Estimated by a model fitted to DFT

Within ML-predicted HSE06, the Re_C-V_C pair in charge state 0 in SiC (3C) is found to have an activation energy for migration of 4.78 eV.